Surrogate-model predictions for real and hypothetical materials (not simulated directly).

Task: estimate the ML-r2SCAN result for Nb₀.₆₄Y₀.₃₆ metallic glass (remark: a learned potential made the glass).
Answer: volumetric mass density 6.5 g/cm3

Q: What does ML-r2SCAN give for the a-Al₂O₃–largely disordered Zr interface, with 2 O/nm² at the interface (remark: a learned potential made the glass)?
A: The unrelaxed interfacial separation energy per unit area is 3.5 J m⁻².

Q: What does ML-r²SCAN+U give for V₃SrO₈ [#2] (at 300 K)?
A: The κ_lat without phonon-isotope scattering is 2.7 W m⁻¹ K⁻¹.

Q: What does ML-r²SCAN+rVV10 with HSE06 band edges give for Fm3̄m CaS(100)/Fm3̄m SrO(100), lattice match 2?
A: The valence band step from SrO to CaS is 0.5 eV.

Q: What does ML-r2SCAN give for ZrNi on CdS(10-10)?
A: The interface energy per unit area is -0.8 J m⁻².

Task: estimate the ML-r2SCAN result for Pb₃LaLi₂(112̄2) [#191].
Answer: specific surface energy 0.5 J m⁻²

Task: estimate the ML-r2SCAN result for amorphous Ir81Ti19 oxide (remark: a learned potential made the glass).
Answer: DC dielectric constant 16

Task: estimate the ML-r2SCAN result for Ga₅SiTe₅(010) [#12].
Answer: specific surface energy 0.2 J m⁻²

Q: What does ML-r²SCAN with HSE06's shift give for a-Ge₀.₃₄Te₀.₅₈S₀.₀₈ (remark: a learned potential made the glass; this method failed a lab check)?
A: The predicted Tauc optical gap is 0.5 eV.

Task: estimate the ML-r²SCAN with HSE06 band edges result for F replacing Se (F_Se) in FeSbSe [#14] (in the growth that favours it most) (remark: further charges may be stable).
Answer: formation energy ΔEf with the Fermi level at the center of the bandgap 2.1 eV

Q: What does ML-r²SCAN+rVV10 give for a-Zn₀.₄₈P₀.₂₆Hf₀.₂₆O₁.₆₅ (remark: a learned potential made the glass)?
A: The volumetric mass density is 5.7 g/cm3.

Task: estimate the ML-r2SCAN result for Au₃In in contact with GaN(0001).
Answer: interface energy per unit area 1.0 J m⁻²

Task: estimate the ML-HSE06 result for Ta₄BaTl₂O₁₂ [#82].
Answer: predicted bandgap energy 3.1 eV

Task: estimate the ML-PBEsol result for Co₂ScSi₄ [#12].
Answer: bulk resistivity at room temperature 25 μΩ·cm

Q: What does ML-optB86b-vdW give for Sc₂Sb₂Te₆S₅ [#62]?
A: The predicted bandgap energy is 0.3 eV.

Q: What does ML-r²SCAN+rVV10 give for In(101) on top of Sr-terminated orthorhombic perovskite-structured SrZrO₃(010) (remark: this method failed a lab check)?
A: The work of separation is 0.7 J m⁻².